Estimates, from a fitted model

Table. ML-estimated melting point [kelvin].
H5I2N 484
Lu6O13Sr2Ti 2307
PZn3 783
YbIn2 1262
Cmc21 Rb2TeS2 740
AsNiSn 1015
MgH 869
P-1 Sr2Er2O5 2340
B3Mn2 2037
Br6Cs3Sm (No. 225) 1063
CdRe3Cl14 549
AuGeMn 1005
KNa2P (No. 225) 944
Br5Sb (No. 194) 315
Co2O7Rb2Si2 1450
ClKP2S7 631
Cu8Pd3 (No. 62) 1280
Hg3PdS4 977
HfTi3Pd10 1740
CsI5Sn2 645
Ag5Sb3 808
Cd0.94Zn0.06O 1521
Al2Cl7LaS 710
Ag2Br17P3 396
Br2I3K3Pd 704
O7Pd2Tb2 1920
ErH3 1383
MnPPd 1257
S4SrTl2 918
vanadium(V) bromide (VBr5) 366
LaSc 1299
HY(CN2)2 1198